Provenance: each value below was estimated by a machine-learned model emulating the named method, and none was calculated or measured. Some random noise has been added.

For reference, the ML-predicted HSE06 neutral-pair binding energy for the nearest-neighbour pair of the Pt-on-Ge substitution and substitutional Ga on the Ge site in Ge is 0.05 eV.
We report the ML-predicted HSE06 binding energy (neutral pair relative to its separate neutral parts, positive if bound) for an interstitial Fe atom and an interstitial Fe atom on neighbouring sites in Ge (Fd-3m) as 1.9 eV.
Method: ML-predicted HSE06; property: pair binding energy; structure: the Ba_Si substitutional defect paired with C on the Si sublattice at nearest-neighbour distance in Si (remark: all defects neutral); value: 1.2 eV.
For Ru at an interstitial site trapped by a complex of one vacancy and one Al on adjoining lattice sites in silicon, we find the ML-predicted HSE06 neutral-interstitial binding energy to be about 3.4 eV.
The ML-predicted HSE06 number for the neutral binding energy (referenced to the two isolated neutral defects, positive if pairing is favoured) of the In-on-Si substitution immediately neighbouring substitutional N on the Si site in SiGe, ordered as zinc blende (the real alloy is random) is 1.4 eV.
The interstitial binding energy (relative to the existing neutral cluster and a distant neutral interstitial, positive if bound) for a single Ag interstitial held at the dopant-decorated vacancy CV in Ge, according to ML-predicted HSE06, is about 4.1 eV.
Estimated interstitial trapping energy (energy before capture minus energy after, neutral charge states throughout) for the Na interstitial held at a vacancy with one Ge on neighbouring lattice sites in silicon (ML-predicted HSE06): 2.24 eV.
